Estimates for ideal, clean interfaces

ML-estimated r2SCAN+rVV10 predicts that Pm-3m CoGa(110) on P4/mmm TiAl(110) has a work of separation of 3.3 J/m².

ML-estimated r2SCAN+rVV10 predicts that Pt(001) in contact with ZrO2(100) (polar orthorhombic hafnia type) (remark: this method failed a lab check: a work of adhesion's change between two substrates) has a work of separation of 1.5 J/m².

ML-estimated r2SCAN+rVV10 gives Pm-3m MgAg(100) covered by I4/mcm Hf2Si(001) a work of separation of 3 J/m².

ML-estimated r2SCAN+rVV10 predicts that Fm-3m TaC(100) covered by Fm-3m Cu(111) has a work of separation of 2.4 J/m².

ML-estimated r2SCAN+rVV10 gives Pm-3m KTaO3(110) covered by F-43m VFeSb(110) a work of separation of 1.9 J/m².

ML-estimated r2SCAN+rVV10 predicts that C2/c Cu6Sn5(100) covered by Pm-3n V3Sn(100) has a work of separation of 2.9 J/m².

ML-estimated r2SCAN+rVV10 predicts that Pmmn Cu3Al(001) covered by Fm-3m Au(100) has a work of separation of 2.7 J/m².

ML-estimated r2SCAN+rVV10 gives P4/mbm Mo3B2(110) covered by Pm-3n Nb3Au(110) a work of separation of 5.6 J/m².

ML-estimated r2SCAN+rVV10 predicts that P6_3/mmc Co(0001) covered by Cmcm TiSi2(001) has a work of separation of 4 J/m².

ML-estimated r2SCAN+rVV10 gives CoAl(110) in contact with Ga2O3(100) (β-gallia type) (remark: this method failed a lab check: a work of adhesion's change between two substrates) a work of separation of 0.9 J/m².

ML-estimated r2SCAN+rVV10 gives P6_3mc GaN(11-20) covered by I-4 ZnAl2Se4(100) a work of separation of 0.5 J/m².

ML-estimated r2SCAN+rVV10 gives Pm-3m FeRh(110) covered by Fd-3m LiGa(111) a work of separation of 1.9 J/m².

ML-estimated r2SCAN+rVV10 predicts that F-43m InSb(111)A covered by P-3m1 Mg3Sb2(0001) has a work of separation of 0.9 J/m².

ML-estimated r2SCAN+rVV10 predicts that P6/mmm HfB2(0001) covered by Fm-3m Ir2P(110) has a work of separation of 5.8 J/m².

ML-estimated r2SCAN+rVV10 predicts that P-4m2 AlInP2(112) [zincblende (110)] covered by P-4m2 AlInAs2(100) [zincblende (110)] has a work of separation of 2 J/m².

ML-estimated r2SCAN+rVV10 predicts that Fm-3m ZrO2(110) covered by Pnma BaI2(100) has a work of separation of 0.4 J/m².

ML-estimated r2SCAN+rVV10 gives Fm-3m Cu(111) on P42/mnm MnO2(100) (remark: this method failed a lab check: work of separation) a work of separation of 1.5 J/m².

ML-estimated r2SCAN+rVV10 gives Pm-3n V3Sb(111) on Fm-3m Cu(111) a work of separation of 3.2 J/m².

ML-estimated r2SCAN+rVV10 gives Pnma BaCO3(001) covered by Pm-3m TbHg(110) (remark: this method failed a lab check: work of separation) a work of separation of 1 J/m².

ML-estimated r2SCAN+rVV10 gives Pnma LaYO3(001) covered by Pm-3m Ni3Si(110) (remark: this method failed a lab check: work of separation) a work of separation of 2.2 J/m².

ML-estimated r2SCAN+rVV10 predicts that Im-3m V(110) covered by P4_2/mnm IrO2(110) has a work of separation of 5.6 J/m².

ML-estimated r2SCAN+rVV10 gives F-43m AlP(111)A covered by Pm-3m TiRu(111) (remark: this method failed a lab check: work of separation) a work of separation of 3.7 J/m².

ML-estimated r2SCAN+rVV10 gives Cu(111) on HfO2(001) (baddeleyite structure) (remark: this method failed a lab check: a work of adhesion's change between two substrates) a work of separation of 1.1 J/m².

ML-estimated r2SCAN+rVV10 gives P-6m2 MoC(10-11) covered by I4/mmm WSi2(110) a work of separation of 4.3 J/m².

ML-estimated r2SCAN+rVV10 gives F-43m BN(111)B covered by Pm-3m Cu3Au(111) (remark: this method failed a lab check: work of separation) a work of separation of 1.8 J/m².

ML-estimated r2SCAN+rVV10 predicts that Pbcn Rh2O3(010) covered by P6_3/mmc Tm(10-10) (remark: this method failed a lab check: work of separation) has a work of separation of 5.7 J/m².

ML-estimated r2SCAN+rVV10 gives Pm-3m LuMg(100) on Pm-3m RbCaF3(110) (remark: this method failed a lab check: work of separation) a work of separation of 1.2 J/m².

ML-estimated r2SCAN+rVV10 predicts that Fm-3m Fe3Si(111) on Fm-3m Cu(110) has a work of separation of 3.8 J/m².

ML-estimated r2SCAN+rVV10 predicts that P2_1/m Bi2In4S9(100) covered by Fm-3m NaCl(100) has a work of separation of 0.2 J/m².

ML-estimated r2SCAN+rVV10 gives P-3m1 CaMg2Sb2(0001) covered by I4/mmm WSi2(001) (remark: this method failed a lab check: work of separation) a work of separation of 1.3 J/m².

ML-estimated r2SCAN+rVV10 gives Pm-3m CsAu(110) covered by P6/mmm YGa2(0001) (remark: this method failed a lab check: work of separation) a work of separation of 1.3 J/m².

ML-estimated r2SCAN+rVV10 predicts that P6/mmm VB2(10-11) covered by I4/mmm WSi2(101) has a work of separation of 2.8 J/m².